Estimates from a network trained on simulations for known or invented materials (not first-principles results).

At the ML-r2SCAN level, orthorhombic Ca₂Rh₅Si₄ in Fmmm, #69 shows a highest plasma frequency of 5.8 eV.

According to ML-r²SCAN+rVV10, rhombohedral CuMgTe₂ in R3m, #160 has a highest plasma frequency of 3.8 eV.

According to ML-r2SCAN, orthorhombic SrZnCu₁₂Si₂Pd₃ in Ibam, #72 has a highest plasma frequency of 4.9 eV.

At the ML-r2SCAN level, triclinic BaTi₄Cr₂Ir₅Rh₆ in P1, #1 shows a highest plasma frequency of 2.4 eV.

At the ML-r2SCAN level, monoclinic Pt₅SnGe in C2/m, #12 shows a highest plasma frequency of 3.8 eV.

At the ML-r2SCAN level, tetragonal Y₂IrAl₈ in P4/mmm, #123 shows a highest plasma frequency of 5.4 eV.

At the ML-r2SCAN level, orthorhombic Ta₃Nb₂Cu₂Ge₅Pd₃ in F222, #22 shows a highest plasma frequency of 2.8 eV.

According to ML-r2SCAN, Mg2ZrNi3Ge3 in Amm2 has a highest plasma frequency of 4.5 eV.